{"compound": "As9Bi2Se8", "space_group": "R-3m", "method": "ML-r²SCAN+rVV10", "predicted electronic band gap [eV]": 0.00}
{"compound": "OsZnSr2O6", "space_group": "P21/c", "method": "ML-r2SCAN", "predicted electronic band gap [eV]": 0.04}
{"compound": "ZrO7N2", "space_group": "P21/c", "method": "ML-r²SCAN+rVV10", "predicted electronic band gap [eV]": 3.80}
{"compound": "LiRbHPO3", "space_group": "C2", "method": "ML-r²SCAN+rVV10", "predicted electronic band gap [eV]": 6.05}
{"compound": "RhPd6Cu4La", "space_group": "P3m1", "method": "ML-PBEsol", "predicted electronic band gap [eV]": 0.00}
{"compound": "SnCd2Mg3S6", "space_group": "Iba2", "method": "ML-PBEsol", "predicted electronic band gap [eV]": 0.94}
{"compound": "MoMg3Ca", "space_group": "Pnma", "method": "ML-r2SCAN", "predicted electronic band gap [eV]": 0.00}
{"compound": "C22F14", "space_group": "P21/c", "method": "ML-r2SCAN", "predicted electronic band gap [eV]": 1.97}
{"compound": "Mo3Mn9As10", "space_group": "Imm2", "method": "ML-r2SCAN", "predicted electronic band gap [eV]": 0.00}
{"compound": "SrBa2Rb2B8O16", "space_group": "C2/m", "method": "ML-r2SCAN", "predicted electronic band gap [eV]": 5.04}
{"compound": "WBa3O5Br2", "space_group": "Cmcm", "method": "ML-r2SCAN", "predicted electronic band gap [eV]": 4.09}
{"compound": "Ag2IBr", "space_group": "I4/mmm", "method": "ML-r²SCAN+rVV10", "predicted electronic band gap [eV]": 1.32}
{"compound": "AlRh2Mg", "space_group": "Fm-3m", "method": "ML-r2SCAN", "predicted electronic band gap [eV]": 0.00}
{"compound": "Ba2V2Cu2Te5O5", "space_group": "Pnnm", "method": "ML-r²SCAN+U+rVV10", "predicted electronic band gap [eV]": 0.05}
{"compound": "Fe8Co3MgO16", "space_group": "R3m", "method": "ML-r²SCAN+U", "predicted electronic band gap [eV]": 1.21}
{"compound": "Rb2K3Fr3Te4O12", "space_group": "P63", "method": "ML-r²SCAN+rVV10", "predicted electronic band gap [eV]": 3.95}